These calculated values have been blurred a little, so none is exact

With approximate HSE06, we obtain for a missing Hf atom beside a Ti_Hf substitution in m-HfO2 (remark: Ti_Hf–v_Hf(-4) may not be converged; Ti_Hf–v_Hf can rearrange into a lower defect; v_Hf(-4) may not be converged) a binding energy (positive if they attract) (Ti_Hf(0) + v_Hf(-4) → Ti_Hf–v_Hf(-4)) of 0.4 eV.

Calculations on the Sn-on-Ga substitution as a nearest neighbour of a single Sn atom replacing Ga in alpha-GaN with approximate HSE06 yield a binding energy (positive if they attract) (between neutral defects) of 0.06 eV.

With approximate HSE06, we obtain for Ga in place of one Si atom beside an Au atom occupying a Si site in silicon a transition level below conduction band (0/-1) of 0.35 eV.

Calculations on Mg on the C sublattice paired with a single H interstitial at nearest-neighbour distance in diamond (C) with approximate HSE06 yield a reaction energy gain for Mg_C(-1) + H_i(0) → Mg_C–H_i(-1) of 3.8 eV.

Calculations on interstitial Ga atoms in the +3 charge state in ZrO2 (P21/c) (monoclinic) with approximate r2SCAN yield a migration barrier (within the (1 0 0) plane) of 2.43 eV.

With approximate HSE06, we obtain for C in place of one O atom paired with Hf at an Al site in α-Al2O3 a binding energy (positive if they attract) (C_O(-2) + Hf_Al(+1) → C_O–Hf_Al(-1)) of 1.93 eV.

With approximate r2SCAN, we obtain for Al interstitial [+1] in BN (F-43m) (zinc-blende) (remark: At the highest saddle the closed shell isn't the lowest electronic state) a migration barrier (in all three dimensions) of 4.12 eV.

With approximate HSE06, we obtain for P on the Si site in beta-Si3N4 (P63/m) (remark: some electrons of P_Si(-3) may be the host's own) a ε(-1/-3) above the valence band maximum of 4.89 eV.